Machine-learning estimates, not calculations

film of Au(001) on B-terminated AlB$_2$(0001) | ML-r2SCAN+rVV10 (remark: this method has passed no lab check, and failed one on pairs that react) | interfacial cleavage energy 2.1 J m-2
cubic Mo(111)/cubic NiSi$_2$(111) | ML-r2SCAN+rVV10 | work of separation (WoS) 4.1 J m-2
Pnma NiSi(111) on Fm-3m SnTe(100) | ML-r2SCAN+rVV10 (remark: this method failed a lab check: work of separation) | work of separation (WoS) 1.7 J m-2
cubic Ag(110)/rhombohedral KSmS$_2$(10$\bar{1}$4) | ML-r2SCAN+rVV10 (remark: this method failed a lab check: work of separation) | work of separation (WoS) 0.9 J m-2
P-3m1 Zr5Te6(11-20) on Cmcm TiSi2(001) | ML-r2SCAN+rVV10 | work of separation (WoS) 1.8 J m-2
cubic Ir(111)/tetragonal Zr$_2$Ni(110) | ML-r2SCAN+rVV10 | work of separation (WoS) 6 J m-2
rhombohedral TeO$_3$(01$\bar{1}$2)/rhombohedral GaF$_3$(01$\bar{1}$2) | ML-r2SCAN+rVV10 | work of separation (WoS) 2.3 J m-2
cubic TiCoSb(110)/tetragonal GeO$_2$(110) | ML-r2SCAN+rVV10 | work of separation (WoS) 1.4 J m-2
cubic PdSb$_2$(110)/trigonal SnS$_2$(0001) | ML-r2SCAN+rVV10 (remark: this method failed a lab check: work of separation) | work of separation (WoS) 0.5 J m-2
P4/mbm Nb3B2(111) on I41/amd ThCl4(101) | ML-r2SCAN+rVV10 (remark: this method failed a lab check: work of separation) | work of separation (WoS) 1.5 J m-2
tetragonal Mo$_5$Ge$_3$(100)/tetragonal MoB(001) | ML-r2SCAN+rVV10 | work of separation (WoS) 2.7 J m-2
cubic HgPo(100)/cubic BaTe(100) | ML-r2SCAN+rVV10 (remark: this method failed a lab check: work of separation) | work of separation (WoS) 0.6 J m-2
hexagonal BaAg$_5$(11$\bar{2}$1)/cubic YbHg(110) | ML-r2SCAN+rVV10 | work of separation (WoS) 1.7 J m-2
P42/nmc Nb4O5(100) on P-4m2 HgCdTe2(100) [zincblende (110)] | ML-r2SCAN+rVV10 (remark: this method failed a lab check: work of separation) | work of separation (WoS) 2.1 J m-2
cubic Ta(100)/tetragonal NiF$_2$(101) | ML-r2SCAN+rVV10 (remark: this method failed a lab check: work of separation) | work of separation (WoS) 1.6 J m-2
trigonal Ag$_2$F(01$\bar{1}$1)/orthorhombic Pt$_3$Ge$_2$(001) | ML-r2SCAN+rVV10 | work of separation (WoS) 1.6 J m-2